Task: estimate the ML-GGA-PBEsol result for Mn2AlGe3 (space group Cmmm).
Answer: resistivity at 300 K 33.9 μΩ cm

Task: estimate the ML-r²SCAN result for As2 Sc3 Te1 (space group P-3m1, no. 164).
Answer: resistivity at 300 K 21.2 μΩ cm

Q: What does ML-r²SCAN give for B6 Ir1 Mo2 (space group Cmcm, no. 63)?
A: The resistivity at 300 K is 16.9 μΩ cm.

Q: What does ML-r²SCAN give for Hf2TaTe6 (space group C2/m)?
A: The resistivity at 300 K is 107 μΩ cm.

Q: What does ML-r²SCAN give for Ag9 C5 O10 Ti4 (space group P2/m, no. 10)?
A: The resistivity at 300 K is 23.8 μΩ cm.

Task: estimate the ML-r²SCAN result for Al1 Ge2 Mg1 Na2 (space group P-4m2, no. 115).
Answer: resistivity at 300 K 35.8 μΩ cm

Q: What does ML-r²SCAN give for Ag2 Al3 Ga2 Si2 V1 (space group Immm, no. 71)?
A: The resistivity at 300 K is 33.8 μΩ cm.

Task: estimate the ML-r²SCAN result for Fe1 Hf1 Sn1 (space group Pnma, no. 62).
Answer: resistivity at 300 K 90 μΩ cm

Task: estimate the ML-r²SCAN result for Fe1 Nb12 Sn9 Zn1 (space group Cmcm, no. 63).
Answer: resistivity at 300 K 92 μΩ cm

Task: estimate the ML-GGA-PBEsol result for Cu3 Gd1 P1 Pd2 (space group P-43m, no. 215).
Answer: resistivity at 300 K 29.3 μΩ cm

Task: estimate the ML-PBEsol + SOC result for AcN3 (space group Cmcm).
Answer: resistivity at 300 K 38.8 μΩ cm

Q: What does ML-r²SCAN give for ZnSc3N4 (space group Pm-3m)?
A: The resistivity at 300 K is 26.7 μΩ cm.

Task: estimate the ML-r²SCAN result for C21 Hf3 Nb6 Ta2 (space group Immm, no. 71).
Answer: resistivity at 300 K 36.5 μΩ cm

Q: What does ML-PBEsol + SOC give for Nb2GaC (space group P63/mmc)?
A: The resistivity at 300 K is 22.0 μΩ cm.

Task: estimate the ML-r²SCAN result for Be1 Mn3 Ni19 Sn3 (space group C2/m, no. 12).
Answer: resistivity at 300 K 18.2 μΩ cm

Task: estimate the ML-r²SCAN result for C5 Hf5 Ti1 (space group C2/m, no. 12).
Answer: resistivity at 300 K 26.5 μΩ cm